Rough figures, taken from calculations and perturbed at random.

We consider substitutional Zn on the Ga or In site at the In<sub>0.25</sub>Ga<sub>0.75</sub>N/GaN(0001) heterointerface (2.85×10¹⁴ cm⁻²), for which the approximate DFT (r2SCAN) ΔE<sub>seg</sub> (In<sub>0.25</sub>Ga<sub>0.75</sub>N bulk → interface) is about 0.05 eV.
If you need the migration energy in the (0 0 1) plane for interstitial C (C<sub>i</sub>) diffusion in AlN (doubly positive), approximate DFT (r2SCAN) gives about 1.43 eV.
For a system consisting of the C-C pair (C<sub>N</sub>–C<sub>N</sub>) in GaN, the approximate hybrid DFT (HSE06) association energy for neutral defects (energy cost of separating the pair) is about 0.3 eV.
System: Ru migration by the interstitial mechanism in AlN (P63mc, wurtzite, charge +1, unpaired electrons: 1) (remark: r2SCAN's barrier changed by +0.38 eV from the smaller supercell to the larger, so it may not be converged in the cell's size; The lowest form's or the saddle's largest moves, in the smaller cell and then in HSE06, add up to over 0.8 Å, so HSE06's value is less sure); functional: approximate DFT (r2SCAN); migration barrier ΔE<sub>m</sub> in all three dimensions (upper limit): about 2.45 eV.
Note on the Ge-F pair (Ge<sub>Y</sub>–F<sub>O</sub>) in cubic Y<sub>2</sub>O<sub>3</sub>: lowest calculated energy vs. the NN pair (charge +2, separation 4.0 Å) with approximate DFT (r2SCAN) is 0.7 eV.
In the approximate hybrid DFT (HSE06) description of Ga on Ti's site next to interstitial H in rutile TiO2 (P42/mnm) (remark: sensitive to the host's soft mode), the association energy for neutral defects (energy cost of separating the pair) is about 2.96 eV.
